Estimates for ideal, clean interfaces

| Crystal | Theory | Work of separation [J/m²] |
|---|---|---|
| R-3m KErS2(10-14) on R-3m RbLuS2(10-14) | ML-estimated r2SCAN+rVV10 | 1.1 |